Read every value below as a machine-learned estimate of what the stated method would give, not as a calculation or measurement. Some random noise has been added.

What does estimated r2SCAN give for the best-site segregation energy (interface minus semiconductor interior) of a single nitrogen interstitial at the Si(111) face beneath a layer of ErS (remark: an idealized interface)? -2.0 eV.
Turning to the Ag_i defect sitting between the In film and the Si(110) surface (remark: an idealized interface), the estimated r2SCAN interfacial segregation energy amounts to -2.5 eV.
Evaluating the pairing energy (neutral defects, positive = bound) for a C substitutional paired with a Fe substitutional in diamond cubic silicon with estimated HSE06 gives about 0.5 eV.
In this work, the film-substrate work of separation (including relaxation, with the impurity remaining on the surface where it is more stable) for the Pb(001)-on-TiO2-terminated cubic perovskite-structured SrTiO<sub>3</sub>(001) interface carrying 1.3e15 atoms/cm² of hydrogen (remark: not checked against measurements) at the estimated r2SCAN level is 0.0 J/m².
Within estimated HSE06, the binding energy of the complex (energy released on pairing) for neutral pair from neutral constituents for a complex of an interstitial Pd atom and Sb substituting for Ge in zinc blende Si0.5Ge0.5 (alloy in an ordered configuration) comes to about 0.55 eV.
What does estimated HSE06 give for the attachment energy (one extra neutral interstitial joining a neutral cluster, positive if bound) of a cluster of four Al substituted next to a vacancy in diamond-cubic Ge (Fd-3m) after capturing a single fluorine interstitial? 3.1 eV.
Checked the estimated r2SCAN segregation energy (final minus initial energy as the dopant leaves the semiconductor interior for the best interface site) for one magnesium atom in place of a host Ge atom located at the Ge(111)/Pt<sub>2</sub>Ge (Fe2P type) boundary (remark: an idealized interface) and got about -2.4 eV.
We consider platinum at an interstitial site placed at the BaSi (relaxed from COD 2311051)-on-Si(001) interface (remark: an idealized interface), for which the estimated r2SCAN energy of segregation (dopant at the optimal interface site minus dopant in the semiconductor) is -2.72 eV.
For the B4V cluster in diamond cubic elemental silicon (Fd3̄m) after capturing an extra sodium atom between lattice sites, the capture energy (drop in energy on adding one neutral interstitial to the neutral cluster) expected from estimated HSE06 is 3.4 eV.
Q: What is the estimated HSE06 interstitial trapping energy for interstitial chlorine held at the As4V cluster in diamond-cubic germanium (remark: all defects neutral)? A: 1.4 eV.
With the estimated HSE06 functional, the association energy for neutral defects (positive means attraction) for the complex formed by boron in an interstitial position and zirconium in an interstitial position (B$_{\mathrm{i}}$–Zr$_{\mathrm{i}}$) in zinc-blende Si$_{0.5}$Ge$_{0.5}$ (ordered alloy) works out to about 2.3 eV.
